Rough figures, taken from calculations and perturbed at random.

Going by approximate HSE06, the (0/2+) thermodynamic transition level above the valence band edge for an oxygen divacancy (V$_{O}$–V$_{O}$) in hexagonal germanium oxide (remark: v_O–v_O(+2) may not be converged) should be about 2.93 eV.
At the approximate r2SCAN level, the migration energy (E$_{m}$) for three-dimensional transport for Pd hopping between interstitial positions in zinc-blende boron nitride (neutral charge state) is 2.59 eV.
The short answer is that the approximate HSE06 + SOC ΔE$_{c}$ (In$_{0.625}$Ga$_{0.375}$As$_{0.0625}$P$_{0.9375}$ relative to In$_{0.375}$Al$_{0.625}$As$_{0.5}$P$_{0.5}$) for the In$_{0.375}$Al$_{0.625}$As$_{0.5}$P$_{0.5}$/In$_{0.625}$Ga$_{0.375}$As$_{0.0625}$P$_{0.9375}$ heterojunction, (110) orientation, at the in-plane lattice constant of GaAs$_{0.875}$Sb$_{0.125}$ is about -0.10 eV.
System: B on Ge's site next to Sb on Ge's site in diamond-cubic Ge (Fd-3m); functional: approximate r2SCAN; lowest obtained energy ΔE$_{min}$ at 5.68 Å defect spacing and charge 0, measured from the closest-pair configuration: 0.30 eV.
For the (5+/7+) thermodynamic transition level above the valence band edge for N incorporated on the O sublattice (N$_{O}$) in anatase (titanium(IV) oxide) (remark: the host may rearrange around N_O(+7); N_O(+7) may not be converged), the approximate HSE06 value is about 1.50 eV.
